According to ML-r2SCAN+rVV10, Na2KInCl6 (No. 146) has a m*_h,∥c of 18.6 m₀. At the ML-r2SCAN+U level, KTiMn2F9 (No. 1) shows a m*_h,∥c of 12.6 m₀.